an ML model of a dielectric-dependent hybrid+SOC predicts that β-In0.5Ga1.5O3/β-Al1.5Ga0.5O3 on β-Ga2O3(−201) (remark: this method failed a lab check) has a conduction band discontinuity ΔEc (positive if higher in the second layer) of 1.39 eV.
an ML model of a dielectric-dependent hybrid+SOC gives the junction between lanthanum scandate and silver niobate (substrate: SrSnO₃(001)) (remark: this method failed a lab check) a conduction band discontinuity ΔEc (positive if higher in the second layer) of -3.12 eV.